Surrogate-model predictions for possibly hypothetical materials.

1. SrCa2Te3 (space group No. 164): ML-r2SCAN+rVV10 predicted change in band gap per unit volumetric strain 2.81 eV
2. CuMg31O32 (space group No. 123): ML-r2SCAN+U effective electron mass in the c direction 14.7 m₀
3. Ca5MgPd4 (space group No. 12): ML-r2SCAN interband ε_2 at 1.25 eV 21.2
4. Rb2PuCl6 (space group Fm-3m): ML-r2SCAN+rVV10 effective hole mass for density of states calculations 6.6 m₀
5. NaBi3V2O10 (space group P1): ML-r2SCANh predicted direct gap E_g^dir 3.82 eV
6. CaZnHf3 (space group No. 107): ML-r2SCAN R at the reflectance dip 47.1 %
7. As2Te2Se (space group R3m): ML-r2SCAN+rVV10 and r2SCAN mean longitudinal optical phonon energy 18.6 meV
8. Na5Li6B11O22 (space group No. 5): ML-r2SCAN electron polaron stabilization energy 233 meV
9. Hf3Pd5 (space group No. 123): ML-r2SCAN optical reflectivity R at 633 nm 34.3 %
10. Ag(111) on Si-ended Mo3Si(110) (A15 structure): ML-r2SCAN+rVV10 (remark: this method failed a lab check) adhesion work (no more than twice the surface energy of the metal) 2.24 J/m^2
11. CsSnP3 (space group No. 166): ML-r2SCAN maximum phonon wavenumber 423 cm^-1
12. CaH2P2O7 (space group C2/c): ML-r2SCAN phonon free energy at 50 K 128.1 meV atom⁻¹